## junction between Pb0.5Ca0.5TiO3 and LaScO3 (substrate: CaTiO3(001))
an ML model of a dielectric-dependent hybrid + SOC results
remark: this method failed a lab check
hole barrier from the first layer into the second layer: 1.33 eV

## LaRh2/Ge(110) interface
ML-r2SCAN with HSE06 band edges results
remark: this method failed a lab check
electron barrier height: 0.58 eV